Output of a DFT surrogate for known or invented materials (not simulated directly)

ML-HSE06 run on GaTaF6 (P42/mcm), (102) surface, from the bulk band edges finished: ionization energy = 8.43 eV